# Surrogate-model predictions for possibly hypothetical materials

With ML-r2SCAN+rVV10 with HSE06 band edges, we obtain for an AlGa3N4 (010) [wurtzite (11-20)]/barium trisulfide (001) heterostructure a hole barrier from the film into the substrate of -0.3 eV.
With ML-r2SCAN+rVV10 with HSE06 band edges, we obtain for a Sr3GeO (100)/Ba2ZnN2 (001) heterostructure a hole barrier from the film into the substrate of 1.1 eV.
Calculations on Cc Cu2GeS3(010) on Fm-3m MgO(100), fit 2 with ML-r2SCAN+rVV10 with HSE06 band edges yield a hole barrier from the film into the substrate of 1.7 eV.
With ML-r2SCAN+rVV10 with HSE06 band edges, we obtain for a digallium pentatelluride (100)/cubic hafnium oxide (111) heterostructure a hole barrier from the film into the substrate of 1.7 eV.
With ML-r2SCAN+rVV10 with HSE06 band edges, we obtain for P21/c As2Se3(010) on Pm-3m PbTiO3(110), fit 2 a hole barrier from the film into the substrate of 0.6 eV.
With ML-r2SCAN+rVV10 with HSE06 band edges, we obtain for P42/mnm MgH2(100) on I41/amd TbAsO4(100) (remark: 4f levels left out) a hole barrier from the film into the substrate of 1.8 eV.
With ML-r2SCAN+rVV10 with HSE06 band edges, we obtain for Pnna GeAsSe(001) on P63/mmc MoTe2(0001) a hole barrier from the film into the substrate of -0.9 eV.
Calculations on P63/mmc MoSe2(0001) on F-43m BeS(111)B with ML-r2SCAN+rVV10 with HSE06 band edges yield a hole barrier from the film into the substrate of 0.4 eV.
With ML-r2SCAN+rVV10 with HSE06 band edges, we obtain for Pm-3m KMgF3(100) on I-42m Zr3GeO8(101) a hole barrier from the film into the substrate of -2.6 eV.
Calculations on a lanthanum borate (100)/AgScSe2 (10-14) heterostructure with ML-r2SCAN+rVV10 with HSE06 band edges yield a hole barrier from the film into the substrate of -3.1 eV.
Calculations on a molybdenum diselenide (0001)/barium telluride (100) heterostructure with ML-r2SCAN+rVV10 with HSE06 band edges yield a hole barrier from the film into the substrate of -0.5 eV.
Calculations on P63/mmc GaS(0001) on Pm-3m BaSnO3(110), fit 2 with ML-r2SCAN+rVV10 with HSE06 band edges yield a hole barrier from the film into the substrate of 1.7 eV.
Calculations on an AlInAs2 (100) [zincblende (110)]/hafnium silicate (101) heterostructure with ML-r2SCAN+rVV10 with HSE06 band edges yield a hole barrier from the film into the substrate of 3.4 eV.
Calculations on R-3c AlF3(10-14) on P42/mnm TiO2(110) with ML-r2SCAN+rVV10 with HSE06 band edges yield a hole barrier from the film into the substrate of -3.4 eV.
Calculations on Fm-3m CaS(100) on R-3m YOF(0001), fit 2 with ML-r2SCAN+rVV10 with HSE06 band edges yield a hole barrier from the film into the substrate of 2.4 eV.
Calculations on F-43m CdSe(111)A on I-42m Cu2ZnGeS4(001) with ML-r2SCAN+rVV10 with HSE06 band edges yield a hole barrier from the film into the substrate of 0.0 eV.
Calculations on a gadolinium indate (10-10)/barium stannate (100) heterostructure with ML-r2SCAN+rVV10 with HSE06 band edges (remark: 4f levels left out) yield a hole barrier from the film into the substrate of 0.2 eV.
With ML-r2SCAN+rVV10 with HSE06 band edges, we obtain for Pm-3m SrTiO3(110) on Im-3 IrP3(110) a hole barrier from the film into the substrate of -3.4 eV.
Calculations on a Ga2AsP (100) [zincblende (110)]/tetragonal hafnium oxide (001) heterostructure with ML-r2SCAN+rVV10 with HSE06 band edges yield a hole barrier from the film into the substrate of 4.0 eV.
Calculations on F-43m GaN(110) on I4/mmm Ba2SnO4(001) with ML-r2SCAN+rVV10 with HSE06 band edges yield a hole barrier from the film into the substrate of 1.5 eV.
With ML-r2SCAN+rVV10 with HSE06 band edges, we obtain for a silver sulfate (011)/Ca4As2O (001) heterostructure a hole barrier from the film into the substrate of -2.4 eV.
With ML-r2SCAN+rVV10 with HSE06 band edges, we obtain for a ThCu2P2 (0001)/magnesium fluoride (100) heterostructure a hole barrier from the film into the substrate of 6.7 eV.
Calculations on a CsHgF3 (100)/SrGeTeO6 (0001) heterostructure with ML-r2SCAN+rVV10 with HSE06 band edges yield a hole barrier from the film into the substrate of 1.3 eV.
With ML-r2SCAN+rVV10 with HSE06 band edges, we obtain for a cesium auride (110)/barium ditelluride (112) heterostructure a hole barrier from the film into the substrate of -0.4 eV.
With ML-r2SCAN+rVV10 with HSE06 band edges, we obtain for a RbTmO2 (10-14)/yttrium orthosilicate (20-1) heterostructure (remark: 4f levels left out) a hole barrier from the film into the substrate of 1.0 eV.
Calculations on a strontium titanate (110)/hexagonal molybdenum ditelluride (0001) heterostructure with ML-r2SCAN+rVV10 with HSE06 band edges yield a hole barrier from the film into the substrate of -2.0 eV.
Calculations on R-3m RbSmSe2(0001) on Fd-3m Si(100), fit 2 with ML-r2SCAN+rVV10 with HSE06 band edges (remark: 4f levels left out) yield a hole barrier from the film into the substrate of 0.2 eV.
With ML-r2SCAN+rVV10 with HSE06 band edges, we obtain for a bismuth telluride (0001)/potassium lutetium sulfide (10-14) heterostructure, lattice match 3 a hole barrier from the film into the substrate of 0.1 eV.
Calculations on a calcium chromate (100)/GST (0001) heterostructure with ML-r2SCAN+rVV10 with HSE06 band edges yield a hole barrier from the film into the substrate of -3.5 eV.
Calculations on a SnF3 (100)/lanthanum gallate (001) heterostructure with ML-r2SCAN+rVV10 with HSE06 band edges yield a hole barrier from the film into the substrate of 0.1 eV.
With ML-r2SCAN+rVV10 with HSE06 band edges, we obtain for an indium disilicate (110)/monoclinic bismuth vanadate (010) heterostructure a hole barrier from the film into the substrate of -1.0 eV.
Calculations on a strontium titanate (110)/copper aluminum disulfide (110) heterostructure with ML-r2SCAN+rVV10 with HSE06 band edges yield a hole barrier from the film into the substrate of -2.3 eV.